Machine-learning estimates, not calculations

Within ML-predicted HSE06, the Al_Hf-V_Hf complex in monoclinic HfO2 is found to have a binding energy of the neutral pair of 1.17 eV.
Within ML-predicted HSE06, a nearest-neighbor pair of a Mn interstitial and a F_i interstitial in 4H-SiC (P63mc) is found to have a binding energy of the pair in charge state -1 of 0.57 eV.
A complex of fluorine on the nitrogen site and yttrium at a gallium site in wurtzite GaN was studied in ML-predicted HSE06, where its equilibrium binding energy at mid-gap equals 0.51 eV.